ML-r²SCANh gives tetragonal WZrSc2O8 [I-4, no. 82] a static dielectric constant κ of 34.7.
ML-r²SCAN+rVV10 predicts that monoclinic C3H14F2N2O13S2U2 [P2_1, no. 4] has an effective mass of electrons of 47 m_e.
ML-DFT (r2SCAN) gives tetragonal RuFe2O5 [P-4m2, no. 115] an estimated E_gap of 0.04 eV.
ML-r²SCAN+rVV10 with HSE06 band edges gives Sr2TiO4(001)/MgWO4(010) an Ev(film) - Ev(substrate) of 1.26 eV.
ML-r²SCAN+rVV10 predicts that a film of AlSb(110) on AgAlTe2(103), fit 4 (remark: this method failed a lab check) has a work of interfacial separation of 0.92 J/m².
ML-DFT (r2SCAN) predicts that a dilute Se solute in β-calcium has a dissolution energy from the elemental solute of -2.72 eV.
an ML model of the study of adsorption in HSE06+D4 (starting from r²SCAN's structures) gives the (001) surface of ZrTi4W4C9 [Amm2] an adsorption energy ΔE_N calculated with HSE06+D4 of -0.82 eV.
ML-DFT (r2SCAN) predicts that rhombohedral Ga3Te16Pd3 [R-3, no. 148] has an E_form of -0.21 eV per atom.
ML-hybrid DFT (HSE06) gives CdGeB4As2P4 [Cmcm] an estimated E_gap of 0.64 eV.
ML-DFT (r2SCAN) gives Ni2SbS [P-6m2] a Drude plasma frequency of 4.78 eV.
ML-r²SCAN+rVV10 gives Ba2SnGeAs4 [I-4] (remark: without LO-TO splitting) a highest phonon wavenumber at q = 0 (without LO–TO splitting) of 261 cm^-1.
ML-DFT (r2SCAN) predicts that Au3Cu on CdZnTe2(001) has an energy per unit interface area of 0.63 J/m².
ML-r²SCAN+rVV10 gives amorphous SnO2-GeO2-In2O3-Al2O3 (17.5 mol% GeO2, 7.1 mol% In2O3 and 2.2 mol% Al2O3, balance SnO2) (remark: a learned potential made the glass) a mass density ρm of 6.21 g cm⁻³.
ML-r²SCAN+rVV10 predicts that cubic Zn2Fe6Si [Fm-3m, no. 225] has an estimated E_gap of 0.00 eV.
ML-DFT (PBEsol) gives InNb3Ag4 [P1] a modulus of rigidity of 39.3 GPa.
ML-DFT (r2SCAN) gives a (010)-oriented surface of orthorhombic CaTa2O6 (calcium metatantalate) [Pbcn, no. 60] (from the bulk band edges) a VBM depth below vacuum of 8.08 eV.
ML-DFT (r2SCAN) predicts that monoclinic Bi4AlSc8B3O24 [P2_1/c, no. 14] (remark: without LO-TO splitting) has a highest phonon wavenumber at q = 0 (without LO–TO splitting) of 1187 cm^-1.
an ML model of a dielectric-dependent hybrid with spin–orbit coupling predicts that the CaTiO3/AgTa0.5Sb0.5O3 interface grown on LaGaO3(001) (remark: this method failed a lab check) has an Ev(first layer) - Ev(second layer) of -0.28 eV.
ML-hybrid DFT (HSE06) predicts that trigonal PbSiTeO6 [P312, no. 149] has an electronic dielectric constant of 3.83.
ML-r²SCAN+rVV10 gives a (01-1)-oriented surface of triclinic HCl3 [P-1, no. 2] a surface energy per unit area of 0.13 J/m².
ML-r²SCAN+rVV10 gives amorphous Si80Al11B9 oxide (remark: a learned potential made the glass) a mass density ρm of 2.21 g cm⁻³.
ML-DFT (r2SCAN) predicts that monoclinic SnHf3S8 [P2, no. 3] has a static dielectric constant κ of 20.5.
ML-HSE06 with spin–orbit coupling predicts that the GaSb/In0.4375Al0.5625As0.875Sb0.125 interface grown on InAs(001) (remark: this method failed a lab check) has an Ev(first layer) - Ev(second layer) of 0.63 eV.
ML-DFT (r2SCAN) gives hexagonal ReMoHfC3 [P6_3mc, no. 186] an E_form of -0.30 eV per atom.
ML-hybrid DFT (HSE06) predicts that orthorhombic Ir12Rb12O41 [Imm2, no. 44] has an estimated E_gap of 0.86 eV.
ML-DFT (r2SCAN) gives a (112)-oriented surface of orthorhombic AuPd4Se3 [Imm2, no. 44] a surface energy per unit area of 0.64 J/m².
ML-DFT (r2SCAN) predicts that the HfO2–Sr3Hf interface, with 4.5 interfacial O atoms per nm² (remark: a learned potential made the glass; this method failed a lab check) has an effective work function of 3.27 eV.
ML-DFT (r2SCAN) gives C and Sc on each other's sites in monoclinic ZrSc5C4 [C2/m, no. 12] (charge: 0) an antisite pair formation energy (nearby sites) of 8.70 eV.
ML-r²SCAN+rVV10 predicts that a (110)-oriented surface of orthorhombic Bi3Mn4Te [Cmmm, no. 65] has a vacuum work function of 4.49 eV.
ML-r²SCAN+rVV10 gives the In(001)/monolayer BiOI contact an energy per unit area to separate the interface into unrelaxed slabs of 0.30 J/m².
ML-DFT (r2SCAN) predicts that hexagonal AgSrP [P-6m2, no. 187] has a resistivity ρ at 300 K of 48 μΩ-cm.
ML-r²SCAN+rVV10 with HSE06 band edges predicts that Y2O3(110)/CuGaS2(110) has an Ev(film) - Ev(substrate) of -2.64 eV.